{"compound": "trigonal GeO2 (10-10) covered by orthorhombic FeSe2 (010)", "method": "ML-r2SCAN+rVV10", "remark": "this method failed a lab check", "work of separation [J/m²]": 1.44}
{"compound": "amorphous S83Te17", "method": "ML-r2SCAN+D3", "remark": "a learned potential made the glass", "predicted gap without tail states [eV]": 1.73}
{"compound": "amorphous In33Sb25Se42", "method": "ML-r2SCAN+rVV10", "remark": "a learned potential made the glass", "formation energy [eV/atom]": -0.32}
{"compound": "ZnNi3B4O10", "space_group": "P1", "system": "(01-1) surface", "method": "ML-r2SCAN+U+rVV10", "surface energy [J/m²]": 1.00}
{"compound": "AgCoGa2Te4", "space_group": "C2/c, #15", "system": "Cu replacing Ga (Cu_Ga), in the growth environment that most promotes this defect", "method": "ML-r2SCAN with HSE06 band edges", "remark": "further charges may be stable", "formation energy with Fermi level in mid gap [eV]": 0.30}
{"compound": "amorphous Bi0.74Ga0.15Pb0.11O1.445", "method": "ML-r2SCAN+rVV10", "remark": "a learned potential made the glass", "formation energy [eV/atom]": -1.36}
{"compound": "Ba5(AsO4)2(SO4)S", "space_group": "Pm, #6", "method": "ML-r²SCAN", "hole mass [m_e]": 4.3}
{"compound": "amorphous As29Ge10S61", "method": "ML-HSE06", "remark": "a learned potential made the glass", "predicted gap without tail states [eV]": 2.86}
{"compound": "cubic PbS (100)/rhombohedral LiNbO3 (11-20) interface", "method": "ML-r2SCAN+rVV10 with HSE06 band edges", "valence offset (film less substrate) [eV]": 3.73}
{"compound": "Ca2La4BiTe2N3", "space_group": "C2/c, #15", "system": "neutral N vacancy defect (Vac_N), N-rich chemical potentials", "method": "ML-r²SCAN", "defect formation energy [eV]": 3.38}
{"compound": "Mn3Be6Al2CoNi6", "space_group": "P4mm, #99", "method": "ML-r2SCAN, from the Fermi surface", "mean plasma frequency [eV]": 4.23}
{"compound": "crystalline AlTc–amorphous ZrO2 interface", "method": "ML-r²SCAN", "remark": "a learned potential made the glass; this method failed a lab check", "effective work function [eV]": 3.96}
{"compound": "KCdInBr6", "space_group": "R32, #155", "method": "ML-HSE06", "predicted band gap [eV]": 3.81}
{"compound": "BiMoO4", "space_group": "Pnna", "system": "(121) surface", "method": "ML-r2SCAN+rVV10", "surface energy [J/m²]": 0.81}
{"compound": "TiC (110)–Al (111) interface", "method": "ML-r2SCAN+rVV10", "remark": "this method failed a lab check", "work of separation [J/m²]": 3.90}
{"compound": "Mg8Al(100) surface", "space_group": "I4/mmm, #139", "method": "ML-r²SCAN", "surface energy [J/m²]": 0.77}